formula, space group, system, theory, barrier height for migration [eV]
Gd3O3(AsO4), "R3m, no. 160", "Vac_Gd migration, ion charge: 3, path: the easiest", ML-r2SCAN on a learned potential's paths, 2.1
Ca2NiGa, "R3m, no. 160", "Vac_Ni migration, path: the easiest", ML-r2SCAN on a learned potential's paths, 0.9
MgTa5, P6/mmm, "Ta migration by the interstitial mechanism, path: the easiest", ML-r2SCAN on a learned potential's paths, 0.4
KAsP10, "P-3, no. 147", "Vac_K migration, ion charge: 2, path: the easiest", ML-r2SCAN on a learned potential's paths, 0.8
SrTe2O6, "P-31m, no. 162", "Vac_Sr migration, ion charge: 2, path: the easiest", ML-HSE06 on a learned potential's paths, 2.3
monoclinic barium orthotitanate, -, "Vac_Ba migration, ion charge: 2, path: the easiest", ML-HSE06 on a learned potential's paths, 1.5
La2Mn2OSe2F2, "I4/mmm, no. 139", "Vac_La migration, ion charge: 2, path: the easiest", ML-r2SCAN on a learned potential's paths, 2.5
ordered Cs1.5Rb0.5AgP, "Pm, no. 6", "phosphorus interstitial migration, path: the easiest", ML-r2SCAN+rVV10 on a learned potential's paths, 0.6
ZnF2 (zinc difluoride), "I4_1/amd, no. 141", "Vac_Zn migration, ion charge: 2, path: the easiest", ML-HSE06 on a learned potential's paths, 0.5
Fe11O16, P2/m, "Fe migration by the interstitial mechanism, charge: 2, path: the easiest", ML-r2SCAN+U on a learned potential's paths, 1.3
SrZnSbOSe2, "P2_1/m, no. 11", "Vac_Zn migration, ion charge: 1, path: the easiest", ML-HSE06 on a learned potential's paths, 0.7
Ag2FeSnS4, "I-42m, no. 121", "Vac_Ag migration, ion charge: 1, path: the easiest", ML-r2SCAN on a learned potential's paths, 0.5